# A fitted model's guesses (not simulated directly)

With ML-r2SCAN meta-GGA, we obtain for monoclinic AgCaS₄Sn₂ (P2/m, monoclinic) an imaginary part of the interband dielectric function at 0.5 eV of 7.0.

With ML-r2SCAN meta-GGA, we obtain for tetragonal AuBaRuS (P4/nmm, tetragonal) an imaginary part of the interband dielectric function at 0.5 eV of 22.2.

With ML-r2SCAN meta-GGA, we obtain for tetragonal Ga₅Mn (I4/mcm, tetragonal) an imaginary part of the interband dielectric function at 0.5 eV of 77.

With ML-r2SCAN meta-GGA, we obtain for monoclinic In₃SiSr₃ (C2/m, monoclinic) an imaginary part of the interband dielectric function at 0.5 eV of 29.2.

Calculations on La4SiTe2S (Imma) with ML-r2SCAN+rVV10 yield an imaginary part of the interband dielectric function at 0.5 eV of 16.6.

With ML-r2SCAN meta-GGA, we obtain for hexagonal AuCu₂Tm (P6₃/mmc, hexagonal) an imaginary part of the interband dielectric function at 0.5 eV of 90.

With ML-r2SCAN meta-GGA, we obtain for tetragonal Ni₆Pd₃PtSi₂ (P4/mmm, tetragonal) an imaginary part of the interband dielectric function at 0.5 eV of 98.

Calculations on orthorhombic Be₂Zn (Pnma, orthorhombic) with ML-r2SCAN meta-GGA yield an imaginary part of the interband dielectric function at 0.5 eV of 43.1.

With ML-r2SCAN meta-GGA, we obtain for monoclinic Rh₅Sn₂Sr₅ (C2/m, monoclinic) an imaginary part of the interband dielectric function at 0.5 eV of 50.

With ML-r2SCAN meta-GGA, we obtain for Ta3Ga2N (P4132) an imaginary part of the interband dielectric function at 0.5 eV of 71.

With ML-r2SCAN meta-GGA, we obtain for hexagonal Ni₆PtRh (P6̄m2, hexagonal) an imaginary part of the interband dielectric function at 0.5 eV of 86.

Calculations on cubic BiPPdPt (F4̄3m, cubic) with ML-r2SCAN meta-GGA yield an imaginary part of the interband dielectric function at 0.5 eV of 61.

With ML-r2SCAN meta-GGA, we obtain for trigonal Pb₃Rh₈Sc₆ (P3̄m1, trigonal) an imaginary part of the interband dielectric function at 0.5 eV of 79.

With ML-r2SCAN meta-GGA, we obtain for hexagonal As₂PdTi₆ (P6̄2m, hexagonal) an imaginary part of the interband dielectric function at 0.5 eV of 54.

With ML-r2SCAN+rVV10, we obtain for orthorhombic Ge₂Ni₅Pr₆Sb₈ (Immm, orthorhombic) an imaginary part of the interband dielectric function at 0.5 eV of 52.

With ML-r2SCAN meta-GGA, we obtain for rhombohedral Au₃Ir₄Si₃Sn₈Y₃ (R3m, rhombohedral) an imaginary part of the interband dielectric function at 0.5 eV of 44.2.

With ML-r2SCAN meta-GGA, we obtain for Pd3Nb5 (P4/mmm) an imaginary part of the interband dielectric function at 0.5 eV of 91.

With ML-r2SCAN meta-GGA, we obtain for orthorhombic HfZn₄ (Imma, orthorhombic) an imaginary part of the interband dielectric function at 0.5 eV of 61.

With ML-r2SCAN meta-GGA, we obtain for orthorhombic B₄Cu₃MoW₂ (Amm2, orthorhombic) an imaginary part of the interband dielectric function at 0.5 eV of 47.

Calculations on monoclinic S₂SbSeSi₄ (P2/m, monoclinic) with ML-r2SCAN+rVV10 yield an imaginary part of the interband dielectric function at 0.5 eV of 3.93.

With ML-r2SCAN+rVV10, we obtain for monoclinic HfNb₂Se₆ (C2/m, monoclinic) an imaginary part of the interband dielectric function at 0.5 eV of 12.6.

Calculations on orthorhombic LaMgPt (Pnma, orthorhombic) with ML-r2SCAN meta-GGA yield an imaginary part of the interband dielectric function at 0.5 eV of 69.

Calculations on Hf6SiZn (I4/mmm) with ML-r2SCAN meta-GGA yield an imaginary part of the interband dielectric function at 0.5 eV of 70.

Calculations on tetragonal AuNb₂Pt₂ (P4/mbm, tetragonal) with ML-r2SCAN meta-GGA yield an imaginary part of the interband dielectric function at 0.5 eV of 55.

With ML-r2SCAN meta-GGA, we obtain for orthorhombic IrRe₃Si₄ (P2₁2₁2₁, orthorhombic) an imaginary part of the interband dielectric function at 0.5 eV of 43.4.

Calculations on hexagonal B₂BaIn₉ (P6/mmm, hexagonal) with ML-r2SCAN meta-GGA yield an imaginary part of the interband dielectric function at 0.5 eV of 95.

With ML-r2SCAN meta-GGA, we obtain for Zr6Zn23Ge (Fm-3m) an imaginary part of the interband dielectric function at 0.5 eV of 63.

Calculations on monoclinic Ge₄PtY₃ (Pm, monoclinic) with ML-r2SCAN meta-GGA yield an imaginary part of the interband dielectric function at 0.5 eV of 47.

Calculations on Sr2Pt4Zn3Cu (P-4m2) with ML-r2SCAN meta-GGA yield an imaginary part of the interband dielectric function at 0.5 eV of 51.

Calculations on orthorhombic La₂MgPd₁₈Pt₁₈ (Pnna, orthorhombic) with ML-r2SCAN meta-GGA yield an imaginary part of the interband dielectric function at 0.5 eV of 143.

With ML-r2SCAN meta-GGA, we obtain for orthorhombic Ba₂Ni₃Pd₃ (Amm2, orthorhombic) an imaginary part of the interband dielectric function at 0.5 eV of 40.0.

With ML-r2SCAN meta-GGA, we obtain for rhombohedral Ag₆AlF₁₂ (R3̄, rhombohedral) an imaginary part of the interband dielectric function at 0.5 eV of 5.5.